Compound & Symmetry & Case & Method & Remark & E(0/-) - E$_{VBM}$ [eV] \\
\hline
monoclinic N$_8$H$_{12}$I$_2$O$_4$ & P2$_1$/c & hydrogen vacancy & ML-r2SCAN+rVV10 with HSE06 band edges & further charges may be stable & 1.87 \\
β-beryllium oxide & - & copper atom occupying a beryllium lattice site & ML-r2SCAN with HSE06 band edges & further charges may be stable & 4.38 \\